Estimates for ideal, clean interfaces

| crystal | theory | remark | result |
|---|---|---|---|
| α-Ti$_{3}$AlC$_{2}$(0001) deposited on orthorhombic CsS(010) | surrogate r²SCAN+rVV10 | this method failed a lab check: work of separation | work of interfacial separation 1.7 J m⁻² |
| η′-Cu$_{6}$Sn$_{5}$(001) deposited on tetragonal HfO$_{2}$(001) | surrogate r²SCAN+rVV10 | this method failed a lab check: work of separation | work of interfacial separation 0.8 J m⁻² |
| tetragonal Hf$_{2}$Ge(101) deposited on monoclinic Ag$_{2}$ZnSiO$_{4}$(010) | surrogate r²SCAN+rVV10 | this method failed a lab check: work of separation | work of interfacial separation 2.6 J m⁻² |
| Pnma NiGe(011) on P63/mmc Cr2AlC(0001) | surrogate r²SCAN+rVV10 | - | work of interfacial separation 3.7 J m⁻² |
| tetragonal SnF$_{4}$(001) deposited on cubic SrF$_{2}$(111) | surrogate r²SCAN+rVV10 | - | work of interfacial separation 0.2 J m⁻² |
| L12 Ni$_{3}$Si(111) deposited on tetragonal BaNb$_{4}$O$_{6}$(001) | surrogate r²SCAN+rVV10 | - | work of interfacial separation 1.6 J m⁻² |
| CuZn(110) on a HfN(110) (rock salt structure) substrate | surrogate r²SCAN+rVV10 | this method has passed no lab check, and failed one on pairs that react | work of separation (WoS) 2.8 J m⁻² |
| hexagonal Zr$_{5}$Si$_{3}$(0001) deposited on tetragonal FePd(101) | surrogate r²SCAN+rVV10 | - | work of interfacial separation 3.3 J m⁻² |